{"formula": "As2 Mg3 S4 Te2", "sg": "R-3m", "xc": "ML-r2SCAN+rVV10", "mean electron mass [electron masses]": 0.254}
{"formula": "C18H12FeN2O4", "sg": "P-1", "xc": "ML-r2SCAN+rVV10", "mean electron mass [electron masses]": 7.0}
{"formula": "Bi1 Cu4 S5 Y1", "sg": "P-1", "xc": "ML-r²SCAN", "mean electron mass [electron masses]": 0.59}
{"formula": "Y5Tc2O12", "sg": "C2/m", "xc": "ML-r²SCAN", "mean electron mass [electron masses]": 9.9}
{"formula": "Be1 Cd1 Te2", "sg": "Cm", "xc": "ML-r2SCAN+rVV10", "mean electron mass [electron masses]": 0.36}
{"formula": "Cd6 Ge2 S6 Sn1", "sg": "P3m1", "xc": "ML-r²SCAN", "mean electron mass [electron masses]": 0.242}
{"formula": "Mg1 N2 O1 Sc1 Y1", "sg": "Cmc21", "xc": "ML-HSE06 with spin-orbit coupling where it matters, over all directions", "mean electron mass [electron masses]": 0.59}
{"formula": "P4 Ra4 S9 Te3", "sg": "P21/c", "xc": "ML-r2SCAN+rVV10", "mean electron mass [electron masses]": 1.32}